Estimated by a model fitted to DFT

Compound, Space group, System, Functional, Remark, Result
bixbyite Y2O3, -, nearest-neighbour pair of the Sr-on-Y substitution and substitutional Si on the Y site, ML-estimated HSE06, -, binding energy (positive if they attract) (Si_Y(-1) + Sr_Y(-1) → Si_Y–Sr_Y(-2)) 0.01 eV
zinc-blende GaP, F-43m, interstitial Cl atom directly beside Se on the P sublattice, surrogate HSE06, -, defect-pair binding energy for Se_P(+1) + Cl_i(-1) → Se_P–Cl_i(0) 0.58 eV
ZnTe, F-43m, "Hf_Zn–V_Zn complex in charge state 0, zinc-blende", ML-predicted HSE06, -, energy barrier for diffusion (excluding formation) 1.45 eV
zinc-blende BAs, -, complex of one Cl atom in an interstitial position and one Be atom in place of a host B atom at nearest-neighbour separation, ML-estimated HSE06, shallow levels aren't counted, (-1/-2) level measured from the valence band maximum 1.68 eV
zinc-blende GaAs, F-43m, S-on-As substitution in the first coordination shell of a single Fe atom replacing Ga, ML-estimated HSE06, -, energy gain upon Fe_Ga(0) + S_As(+1) → Fe_Ga–S_As(+1) 0.23 eV
Si2N2O, Cmc21, Te on the O sublattice in the first coordination shell of the Mg_Si substitutional defect, ML-predicted HSE06, shallow levels aren't counted, transition level below conduction band (0/-1) 4.46 eV
WS2, P63/mmc, "+2 state of the Zr interstitial, bulk 2H", ML-estimated r2SCAN, -, migration energy 1.61 eV
C, Fd-3m, complex of Al at a C site and La substituting for C, surrogate HSE06, -, binding energy when E_F lies at the conduction band's bottom -1.33 eV
fluorite CaF2, -, Ni atom at an interstitial site beside Na at a Ca site, estimated HSE06, -, binding energy for Na_Ca(-1) + Ni_i(0) → Na_Ca–Ni_i(-1) 0.3 eV
theta-Al2O3, C2/m, K on Al's site next to Zr on Al's site, estimated HSE06, -, binding energy evaluated at the conduction band's bottom -0.32 eV
cubic ZnS, -, V_Zn-N_i pair, surrogate HSE06, -, defect-pair binding energy for v_Zn(0) + N_i(+2) → v_Zn–N_i(+2) 2.35 eV
monoclinic HfO2, -, Cd_Hf-F_i complex, surrogate HSE06, -, charge-neutral pair binding energy 1.12 eV
c-Si, -, Pd-on-Si substitution adjacent to the Mg_Si substitutional defect, ML-HSE06, -, neutral binding energy 2.17 eV
wurtzite GaN, -, Al replacing a Ga atom next to Nb replacing a Ga atom, surrogate HSE06, shallow levels aren't counted, +2/+1 thermodynamic level (from VBM) 2.08 eV
tetragonal ZrO2, -, "Sn on Zr moving with a neighbouring V_Zr, q = -4", ML-predicted HSE06, -, rate-limiting migration barrier 2.98 eV
MgO, Fm-3m, N on the O sublattice directly beside Ge on the Mg sublattice, ML-HSE06, -, binding energy when E_F lies at the valence band's top -1.26 eV